Surrogate-model predictions for possibly hypothetical materials (not first-principles results)

Task: estimate the ML-r2SCAN result for a (010)-oriented surface of NaCu3BeGe2SeS6 in Cc.
Answer: γ_surf 0.46 J/m2

Task: estimate the ML-r2SCAN+U result for Na2BrF3 in Pc.
Answer: E_f -2.18 eV/atom

Task: estimate the ML-r2SCAN+rVV10 with HSE06 band edges result for Zr(0001) bonded to YTaO4(010).
Answer: Ec − EF at the interface 1.10 eV

Q: What does ML-r2SCAN give for AlFe in contact with amorphous SiO2 (remark: a learned potential made the glass)?
A: The rigid work of separation is 0.70 J/m2.

Task: estimate the ML-PBEsol result for Sr2PdPtN in P4/mmm.
Answer: estimated bandgap energy 0.00 eV

Q: What does ML-r2SCAN give for a neutral Mg vacancy in LaMgZr3Cr3 in Pm-3n (Mg-rich)?
A: The formation enthalpy is 1.57 eV.

Task: estimate the ML-HSE06+D3 result for the neutral sulfur vacancy (VS) in TlBi4In6YS18 in Pm (S-rich).
Answer: formation enthalpy 0.75 eV

Q: What does ML-r2SCAN give for Sr2BiAlS5 in Cmc21?
A: The mean κ_lat at 300 K with no phonon–isotope scattering (r2SCAN phonon BTE) is 1.54 W/(m K).

Task: estimate the ML-r2SCAN+rVV10 result for Ca2NiTiO5 in R3c.
Answer: conduction-band effective mass 3.3 m_e

Task: estimate the ML-r2SCAN result for the Al_Au–Au_Al double antisite in LaAuAl in Pnma (charge: 0).
Answer: total energy change on exchanging the positions of two nearby atoms 0.27 eV

Q: What does ML-r2SCAN on a learned potential's paths give for interstitial tin diffusion in ZrSn3 in P63/mmc (path: the easiest)?
A: The activation barrier for hopping is 0.19 eV.

Q: What does ML-r2SCAN give for CrFe5Al6 in Cmmm?
A: The plasma energy is 2.60 eV.

Q: What does ML-r2SCAN give for the (01-12) surface of Zn2AlO2N in P3m1?
A: The IP is 5.54 eV.

Q: What does ML-r2SCAN+U and HSE06 give for Co2Sn(BeO3)2 in C2/m?
A: The static dielectric constant κ is 9.4.

Q: What does ML-r2SCAN+rVV10 give for 2L-LiPH2O2 (remark: this method failed a lab check)?
A: The interfacial work of separation is 0.153 J/m2.

Q: What does ML-PBEsol give for the (0001) surface of Ta5Pt3 in P63/mcm?
A: The workfunction is 4.21 eV.

Task: estimate the ML-r2SCAN result for Al2Rh5As2 in P4/mmm.
Answer: rigidity modulus 58 GPa

Q: What does ML-HSE06 give for a (101)-oriented surface of SrHgSbF in P4/nmm (from the bulk band edges)?
A: The IP is 3.81 eV.

Task: estimate the ML-r2SCAN result for Hf3ZrTi3Zn3Cu2Pd2 in I4mm.
Answer: bulk elastic modulus 136 GPa

Task: estimate the ML-r2SCAN with HSE06 band edges result for interstitial nitrogen (N_i) in Sc2Be3In2Si3N10 in P-1 (under the most favorable growth conditions for the defect) (remark: further charges may be stable).
Answer: energy of defect formation with the Fermi level at the gap centre 3.74 eV

Q: What does ML-r2SCAN+rVV10 give for a (001)-oriented surface of (IO)(BF4) in Pnma?
A: The γ_surf is 0.17 J/m2.

Q: What does ML-r2SCAN give for a (3-2-12)-oriented surface of Nb19In5 in P-3?
A: The γ_surf is 2.12 J/m2.

Task: estimate the ML-r2SCAN+rVV10 with HSE06 band edges result for a film of C40 TaGe2(10-11) on trigonal BaMg2Sb2(0001) (remark: this method failed a lab check).
Answer: Ec − EF at the interface 0.55 eV

Task: estimate the ML-r2SCAN+rVV10 result for KGaSb2 in P42/mnm.
Answer: bulk elastic modulus 27.1 GPa

Task: estimate the ML-r2SCAN result for Ca2CdP2 in P21/c.
Answer: hole mass 0.64 m_e

Q: What does an ML model of the study of a defect (r2SCAN, against HSE06's band edges) give for interstitial thulium (Tm_i) in Li2MnTmO6 in R3 (remark: further charges may be stable)?
A: The defect formation energy E_f (EF at midgap, most favorable chemical potentials) is 1.83 eV.

Task: estimate the ML-r2SCAN+U result for the neutral oxygen vacancy (VO) in Li3Fe3NiO7 in P-1 (O-rich).
Answer: formation enthalpy 4.18 eV

Task: estimate the ML-r2SCAN+rVV10 with HSE06 band edges result for a film of cubic PrB6(111) on trigonal BaMg2Sb2(0001), lattice match 3 (remark: this method failed a lab check; 4f levels left out).
Answer: Ec − EF at the interface 0.55 eV

Task: estimate the ML-DD-RSH-CAM result for the strontium vacancy (VSr) in Sr4Al2Si2O11 in C2 (remark: further charges may be stable).
Answer: acceptor ionization energy (0/-) 1.68 eV

Task: estimate the ML-r2SCAN with HSE06 band edges result for sodium replacing magnesium (Na_Mg) in AgMgVO4 in Pnma (remark: further charges may be stable).
Answer: acceptor ionization energy (0/-) 0.84 eV

Task: estimate the ML-r2SCAN+rVV10 with HSE06 band edges result for a film of MAX-phase V2GaC(0001) on hexagonal CaP(10-10) (remark: this method failed a lab check).
Answer: Ec − EF at the interface 0.18 eV

Q: What does ML-r2SCAN give for MgFeRh2 in Fm-3m?
A: The plasma energy is 5.03 eV.